According to ML-r²SCAN+rVV10, Lu<sub>3</sub>Fe<sub>12</sub>Ni<sub>10</sub>Sb<sub>2</sub>As<sub>6</sub> [P3m1, trigonal] has a plasmonic quality −ε1/ε2 at 633 nm of 0.01.
According to ML-r2SCAN, ScCoIrCu<sub>2</sub> [I-4m2, tetragonal] has a reflectance (550 nm) of 57.4 %.
At the ML-r2SCAN level, SrCaIr<sub>2</sub>As<sub>2</sub> [P-3m1, trigonal] shows a states at the Fermi level of 0.626 per eV per atom.
According to ML-r²SCAN+rVV10 and r²SCAN, GaSbSO3 [P1] has a highest polar longitudinal frequency of 849 cm-1.
At the ML-r²SCAN+rVV10 level, Ca<sub>8</sub>As<sub>3</sub>Te<sub>4</sub>Se [R-3m, rhombohedral] shows a rms Fermi velocity of 3.13 ×10⁵ m/s.
According to ML-r²SCAN+rVV10, R-3m YOF(0001) grown on P2<sub>1</sub>/m HfS<sub>3</sub>(001) has an interface dipole of 0.27 eV.
According to ML-r2SCAN, Sc<sub>4</sub>PtS<sub>3</sub> [Cmmm, orthorhombic] has an absorption of a small sphere in water (400 to 700 nm) of 23.6 μm²/μm³.
At the ML-r²SCAN shifted to the HSE06 gap level, Gd<sub>3</sub>As<sub>2</sub>C<sub>4</sub> [P4<sub>1</sub>, tetragonal] shows a refractive index at long wavelengths of 3.22.